Estimated by a model fitted to DFT

compound & space group & system & method & result \\
\hline
Al2O3 & R-3c & interstitially diffusing Cr carrying total charge +2, corundum & ML-estimated r2SCAN & migration barrier 3.77 eV \\
HfO2 & - & Cu_int, q = -1, monoclinic & surrogate r2SCAN & hopping barrier for long-range diffusion 2.04 eV \\
GaSb & F-43m & interstitial Ru diffusion, zinc-blende, charge +1 & ML-estimated r2SCAN & migration barrier 0.57 eV \\
SiC & - & Cu_Si bound to a nearest-neighbour Si vacancy [-1], 3C & ML-predicted r2SCAN & migration energy 4.29 eV \\
Cu2O & Pn-3m & Sb atom at an interstitial site in charge state +1, cuprite & ML-r2SCAN & migration barrier 0.51 eV \\
TiO2 & I41/amd & mobile interstitial Zn in the 0 charge state, anatase & ML-predicted r2SCAN & rate-limiting migration barrier 0.86 eV \\
WSe2 & P63/mmc & +3 state of the I interstitial, bulk 2H & surrogate r2SCAN & long-range migration barrier 1.42 eV \\
monoclinic ZrO2 & - & Co_i(0) & ML-r2SCAN & energy barrier for diffusion (excluding formation) 2.02 eV \\
ZnS & - & As_int(+1), zinc-blende & ML-estimated r2SCAN & migration barrier 0.76 eV \\
orthorhombic Si2N2O & - & C_i in charge state +2 & ML-predicted HSE06 & migration barrier 1.43 eV \\